At the ML-r2SCAN level, CsTl3 [Pm-3m] shows a phonon-limited resistivity at 300 K of 54 μΩ cm.
At the ML-r2SCAN level, the (102) surface of HfCo5Al4 [P4/mmm] shows a surface energy of 2.47 J/m2.
At the ML-r²SCAN+rVV10 level, orthorhombic Ag3PS4(110) on a monoclinic MgGeO3(110) substrate (remark: this method failed a lab check) shows a work of separation of 0.49 J/m².
At the ML-r2SCAN level, the (10-11) surface of Ta3Mo8W4 [P-3] shows a work function of 4.01 eV.
At the ML-HSE06 level, ZrW2O6 [P21/c] shows an estimated band gap of 0.71 eV.
At the ML-r²SCAN+rVV10 level, a-B37Si24Ta39 (3.053 g/cc) (remark: a learned potential made the glass) shows a Young's modulus of 352 GPa.
At the ML-r2SCAN level, AlFeAg2SnIr6 [P4/mmm] shows a bulk modulus of 229 GPa.
At the ML-r2SCAN level, Al2Er3S6 [C2/m] shows a phonon-limited resistivity at 300 K of 49 μΩ cm.
According to ML-r²SCAN with HSE06's shift, a-Zr0.72B0.24Mg0.04OxNy (N/(N+O) = 0.36) (remark: a learned potential made the glass; this method failed a lab check) has an estimated Tauc gap of 3.46 eV.
According to ML-RPBE, the (010) surface of V2Cd3B3Rh2 [Cmcm] has an adsorption energy of OH by RPBE of 0.33 eV.
According to ML-HSE06 + spin-orbit coupling, GaAs/GaAs0.6875P0.3125 on Ge(110) (remark: this method failed a lab check) has a hole barrier from the first layer into the second of 0.10 eV.
At the ML-r²SCAN+rVV10 level, hexagonal Mg(0001) on an orthorhombic Ba2ZnSb2(110) substrate (remark: this method failed a lab check) shows a work of separation of 0.56 J/m².
According to ML-r²SCAN+rVV10 with HSE06 band edges, InSe monolayer supported on Cr(110) (remark: this method failed a lab check) has an electron barrier of 0.93 eV.
At the ML-r²SCAN with HSE06 band edges level, an ErPt2/ZnO(10-10) Schottky junction (remark: this method failed a lab check; 4f levels left out) shows an electron barrier of -0.25 eV.
At the ML-RPBE level, the (01-12) surface of Ta12C5N5 [R3] shows an adsorption energy of N by RPBE of -1.78 eV.
According to ML-r²SCAN with HSE06 band edges, a Ti-for-Ta substitution in Sr4AlTaO8 [P21/c] (remark: further charges may be stable) has a transition level above valence band (0/-1) of 1.20 eV.